Surrogate-model predictions for possibly hypothetical materials (not calculations).

* Sr3Al2Si3 [Cmcm], (010) surface: ML-RPBE DFT-RPBE adsorption energy E$_{ads}$ of C 3.01 eV
* (102) Ga$_{3}$Pt$_{2}$Ti$_{4}$ surface [P4/mmm, No. 123]: ML-RPBE DFT-RPBE adsorption energy E$_{ads}$ of H -0.83 eV
* (100) BiPd$_{9}$La$_{2}$ surface [P4/mmm, No. 123]: an ML model of the study of adsorption in HSE06+D4 (starting from r²SCAN's structures) E$_{ads}$(F) from HSE06+D4 -1.42 eV
* (10$\bar{1}$1) SnAlNb$_{4}$C$_{2}$ surface [P$\bar{6}$m2, No. 187]: ML-RPBE DFT-RPBE adsorption energy E$_{ads}$ of O -1.86 eV
* (100) BaCaZr2O6 surface [Imm2]: an ML model of the study of adsorption in HSE06+D4 (starting from r²SCAN's structures) E$_{ads}$(F) from HSE06+D4 0.23 eV
* Rh2PrGe2(102) [#139]: ML-r2SCAN DFT-r2SCAN adsorption energy of atomic carbon 2.90 eV
* (411) Al$_{2}$Pt$_{6}$Ca$_{3}$ surface [Im$\bar{3}$m, No. 229]: ML-r2SCAN DFT-r2SCAN adsorption energy of atomic fluorine -2.41 eV
* Li4AlOsO6 [C2], (101) surface: an ML model of the study of adsorption in HSE06+D4 (starting from r²SCAN's structures) E$_{ads}$(H) from HSE06+D4 -1.18 eV
* (113) Rh$_{6}$TaGe$_{5}$ surface [P4/mmm, No. 123]: ML-RPBE DFT-RPBE adsorption energy E$_{ads}$ of C 2.49 eV
* (001) NbMnO$_{4}$ surface [Pm, No. 6]: ML-r2SCAN DFT-r2SCAN adsorption energy of atomic hydrogen -0.59 eV
* (100) Ti$_{2}$P surface [Fd$\bar{3}$m, No. 227]: an ML model of the study of adsorption in HSE06+D4 (starting from r²SCAN's structures) E$_{ads}$(H) from HSE06+D4 -1.28 eV
* (001) GaZnFe$_{14}$ surface [Cmmm, No. 65]: ML-r2SCAN adsorption energy of H$_{2}$O calculated with the r²SCAN functional -0.51 eV
* (001) PbPd$_{8}$Ag surface [P2, No. 3]: ML-RPBE DFT-RPBE adsorption energy E$_{ads}$ of H -0.34 eV
* (11$\bar{2}$0) Mg$_{3}$Sr$_{4}$Rb$_{3}$P$_{9}$ surface [P31m, No. 157]: an ML model of the study of adsorption in HSE06 (starting from r²SCAN's structures) energy of adsorption of CO from the Heyd–Scuseria–Ernzerhof (HSE06) functional -0.69 eV
* (130) Sn$_{3}$Rh$_{5}$ surface [Cmmm, No. 65]: ML-RPBE DFT-RPBE adsorption energy E$_{ads}$ of H -0.56 eV
* CoPt8 [Immm], (100) surface: ML-r2SCAN adsorption energy of NH$_{3}$ calculated with the r²SCAN functional -1.19 eV
* Cr3Te [Pmna], (010) surface: ML-RPBE DFT-RPBE adsorption energy E$_{ads}$ of H -0.28 eV
* (001) Pd$_{2}$NaB$_{2}$ surface [Fddd, No. 70]: an ML model of the study of adsorption in HSE06 (starting from r²SCAN's structures) E$_{ads}$(S) from HSE06 -1.64 eV
* MoI$_{3}$ (molybdenum(III) iodide) [Pmmn, No. 59], (001) surface plane: an ML model of the study of adsorption in HSE06 (starting from r²SCAN+rVV10's structures) energy of adsorption of CO from the Heyd–Scuseria–Ernzerhof (HSE06) functional -0.11 eV
* (001) Sn$_{5}$Co$_{2}$La$_{4}$ surface [Amm2, No. 38]: an ML model of the study of adsorption in HSE06+D4 (starting from r²SCAN's structures) E$_{ads}$(H) from HSE06+D4 -0.50 eV
* (010) TlO$_{2}$H surface [Pmn2$_{1}$, No. 31]: an ML model of the study of adsorption in HSE06+D4 (starting from r²SCAN's structures) adsorption energy E$_{ads}$ of H$_{2}$O calculated using HSE06 with the D4 dispersion correction -0.77 eV
* (02$\bar{2}$1) AlPtRh$_{3}$Ti$_{3}$Ge$_{4}$ surface [R3m, No. 160]: an ML model of the study of adsorption in HSE06+D4 (starting from r²SCAN's structures) E$_{ads}$(H) from HSE06+D4 -0.81 eV
* (001) Tb$_{2}$SnSe$_{4}$ surface [P2/m, No. 10]: an ML model of the study of adsorption in HSE06 (starting from r²SCAN's structures) E$_{ads}$(H) from HSE06 1.29 eV
* (211) Sc$_{3}$Si$_{2}$ surface [P4/mbm, No. 127]: an ML model of the study of adsorption in HSE06 (starting from r²SCAN+rVV10's structures) energy of adsorption of CO from the Heyd–Scuseria–Ernzerhof (HSE06) functional -2.78 eV